Properties predicted by machine learning (not calculations).

Calculations on the AlInP2 (100) [P-4m2] [zincblende (110)]/ZnSe (100) [F-43m] heterojunction, coincidence cell 2 with ML-r²SCAN+rVV10 with HSE06 band edges yield a VBO (AlInP2 − ZnSe) of 0.2 eV.

With ML-r²SCAN+rVV10 with HSE06 band edges, we obtain for Fd-3m ZnGa2O4(111) on C2/m As2Te3(001), fit 2 a VBO (ZnGa2O4 − As2Te3) of -2.2 eV.

Calculations on the AlAs (110) [F-43m]/CsH (100) [Fm-3m] heterojunction with ML-r²SCAN+rVV10 with HSE06 band edges yield a VBO (AlAs − CsH) of -1.0 eV.

Calculations on the ZnP2 (001) [P4_32_12]/K2PtCl4 (001) [P4/mmm] heterojunction with ML-r²SCAN+rVV10 with HSE06 band edges yield a VBO (ZnP2 − K2PtCl4) of 1.0 eV.

With ML-r²SCAN+rVV10 with HSE06 band edges, we obtain for the MgSiN2 (010) [Pna2_1]/PrAlO3 (10-14) [R-3c] heterojunction (remark: 4f levels left out) a VBO (MgSiN2 − PrAlO3) of 1.6 eV.

Calculations on the HfSe3 (101) [P2_1/m]/BaMg2Sb2 (0001) [P-3m1] heterojunction with ML-r²SCAN+rVV10 with HSE06 band edges yield a VBO (HfSe3 − BaMg2Sb2) of -0.3 eV.

Calculations on the SrBiO3 (011) [P2_1/c]/Cu2O (111) [Pn-3m] heterojunction with ML-r²SCAN+rVV10 with HSE06 band edges yield a VBO (SrBiO3 − Cu2O) of 0.0 eV.

With ML-r²SCAN+rVV10 with HSE06 band edges, we obtain for Immm K2PtS2(011) on I41/amd YVO4(100) a VBO (K2PtS2 − YVO4) of 3.5 eV.

With ML-r²SCAN+rVV10 with HSE06 band edges, we obtain for the CuAlSe2 (110) [I-42d]/GdScO3 (110) [Pnma] heterojunction (remark: 4f levels left out) a VBO (CuAlSe2 − GdScO3) of 2.4 eV.

With ML-r²SCAN+rVV10 with HSE06 band edges, we obtain for the Cu2CdGeTe4 (001) [I-42m]/SrTiO3 (110) [Pm-3m] heterojunction a VBO (Cu2CdGeTe4 − SrTiO3) of 2.6 eV.

With ML-r²SCAN+rVV10 with HSE06 band edges, we obtain for the ZnAl2O4 (110) [Fd-3m]/Na2HgO2 (001) [I4/mmm] heterojunction, coincidence cell 2 a VBO (ZnAl2O4 − Na2HgO2) of -1.6 eV.

With ML-r²SCAN+rVV10 with HSE06 band edges, we obtain for the Sb2S3 (100) [Pnma]/SrO (100) [Fm-3m] heterojunction a VBO (Sb2S3 − SrO) of 0.2 eV.

Calculations on the ZnGa2Se4 (001) [I-4]/CdSnAs2 (110) [I-42d] heterojunction with ML-r²SCAN+rVV10 with HSE06 band edges yield a VBO (ZnGa2Se4 − CdSnAs2) of -0.8 eV.

With ML-r²SCAN+rVV10 with HSE06 band edges, we obtain for Fm-3m CdO(100) on P-3m1 CaMg2As2(10-11) a VBO (CdO − CaMg2As2) of -1.6 eV.

Calculations on the BiGaO3 (100) [Pcca]/GaAs (100) [F-43m] heterojunction with ML-r²SCAN+rVV10 with HSE06 band edges yield a VBO (BiGaO3 − GaAs) of -2.2 eV.

Calculations on the ZnO (11-20) [P6_3mc]/SnNb2O6 (100) [C2/c] heterojunction with ML-r²SCAN+rVV10 with HSE06 band edges yield a VBO (ZnO − SnNb2O6) of -0.9 eV.